compound, functional, remark, result
β-AlGaO3/β-Al0.5In0.25Ga1.25O3 on β-Al0.5In0.25Ga1.25O3(−201), an ML model of a dielectric-dependent hybrid + spin-orbit coupling, this method failed a lab check, barrier height for electrons going from β-AlGaO₃ to β-Al₀.₅In₀.₂₅Ga₁.₂₅O₃ -0.51 eV
"PbZrO₃/PbHfO₃ interface, (001) orientation, at the in-plane lattice constant of LaInO₃", an ML model of a dielectric-dependent hybrid + spin-orbit coupling, this method failed a lab check, barrier height for electrons going from PbZrO₃ to PbHfO₃ -0.04 eV
"SrGeO₃/SrSnO₃ interface, (001) orientation, at the in-plane lattice constant of SrTiO₃", an ML model of a dielectric-dependent hybrid + spin-orbit coupling, this method failed a lab check, barrier height for electrons going from SrGeO₃ to SrSnO₃ 1.75 eV
"PbSnO₃/LaSc₀.₅Lu₀.₅O₃ interface, (001) orientation, at the in-plane lattice constant of LaScO₃", an ML model of a dielectric-dependent hybrid + spin-orbit coupling, this method failed a lab check, barrier height for electrons going from PbSnO₃ to LaSc₀.₅Lu₀.₅O₃ 3.08 eV
"Sr₀.₅Pb₀.₅Sn₀.₇₅Ti₀.₂₅O₃/BiScO₃ interface, (001) orientation, at the in-plane lattice constant of BiScO₃", an ML model of a dielectric-dependent hybrid + spin-orbit coupling, this method failed a lab check, barrier height for electrons going from Sr₀.₅Pb₀.₅Sn₀.₇₅Ti₀.₂₅O₃ to BiScO₃ -0.28 eV
"PbZr₀.₂₅Ge₀.₇₅O₃/LaGa₀.₂₅Sc₀.₇₅O₃ interface, (001) orientation, at the in-plane lattice constant of AgSbO₃", an ML model of a dielectric-dependent hybrid + spin-orbit coupling, this method failed a lab check, barrier height for electrons going from PbZr₀.₂₅Ge₀.₇₅O₃ to LaGa₀.₂₅Sc₀.₇₅O₃ 2.48 eV
"β-Al₀.₂₅In₀.₅Ga₁.₂₅O₃/β-Al₁.₂₅Ga₀.₇₅O₃ interface, (2̄01) orientation, at the in-plane lattice constant of β-Al₀.₂₅In₀.₂₅Ga₁.₅O₃", an ML model of a dielectric-dependent hybrid + spin-orbit coupling, this method failed a lab check, barrier height for electrons going from β-Al₀.₂₅In₀.₅Ga₁.₂₅O₃ to β-Al₁.₂₅Ga₀.₇₅O₃ 0.96 eV
"La₀.₅Y₀.₅ScO₃/SrHf₀.₂₅Sn₀.₇₅O₃ interface, (001) orientation, at the in-plane lattice constant of SrTiO₃", an ML model of a dielectric-dependent hybrid + spin-orbit coupling, this method failed a lab check, barrier height for electrons going from La₀.₅Y₀.₅ScO₃ to SrHf₀.₂₅Sn₀.₇₅O₃ -1.44 eV
BaZr0.75Sn0.25O3/KTa0.25Nb0.75O3 on LaInO3(001), an ML model of a dielectric-dependent hybrid + spin-orbit coupling, this method failed a lab check, barrier height for electrons going from BaZr₀.₇₅Sn₀.₂₅O₃ to KTa₀.₂₅Nb₀.₇₅O₃ -2.43 eV
"CaZr₀.₂₅Sn₀.₇₅O₃/NaSbO₃ interface, (001) orientation, at the in-plane lattice constant of PbTiO₃", an ML model of a dielectric-dependent hybrid + spin-orbit coupling, this method failed a lab check, barrier height for electrons going from CaZr₀.₂₅Sn₀.₇₅O₃ to NaSbO₃ -2.83 eV
"LaScO₃/KTaO₃ interface, (001) orientation, at the in-plane lattice constant of GdScO₃", an ML model of a dielectric-dependent hybrid + spin-orbit coupling, this method failed a lab check, barrier height for electrons going from LaScO₃ to KTaO₃ -2.60 eV
"Sr₀.₅Ca₀.₅SnO₃/K₀.₅Ag₀.₅NbO₃ interface, (001) orientation, at the in-plane lattice constant of K₀.₅Ag₀.₅TaO₃", an ML model of a dielectric-dependent hybrid + spin-orbit coupling, this method failed a lab check, barrier height for electrons going from Sr₀.₅Ca₀.₅SnO₃ to K₀.₅Ag₀.₅NbO₃ -1.03 eV
"β-In₀.₅Ga₁.₅O₃/β-Al₀.₇₅In₀.₅Ga₀.₇₅O₃ interface, (010) orientation, at the in-plane lattice constant of β-Al₀.₂₅Ga₁.₇₅O₃", an ML model of a dielectric-dependent hybrid + spin-orbit coupling, this method failed a lab check, barrier height for electrons going from β-In₀.₅Ga₁.₅O₃ to β-Al₀.₇₅In₀.₅Ga₀.₇₅O₃ 0.47 eV
LaScO3/Ba0.5Ca0.5HfO3 on NdScO3(001), an ML model of a dielectric-dependent hybrid + spin-orbit coupling, this method failed a lab check, barrier height for electrons going from LaScO₃ to Ba₀.₅Ca₀.₅HfO₃ -0.77 eV
KNbO3/PbHfO3 on Ba0.5Pb0.5HfO3(001), an ML model of a dielectric-dependent hybrid + spin-orbit coupling, this method failed a lab check, barrier height for electrons going from KNbO₃ to PbHfO₃ 1.20 eV
"SrZrO₃/PbSnO₃ interface, (001) orientation, at the in-plane lattice constant of LaScO₃", an ML model of a dielectric-dependent hybrid + spin-orbit coupling, this method failed a lab check, barrier height for electrons going from SrZrO₃ to PbSnO₃ -1.85 eV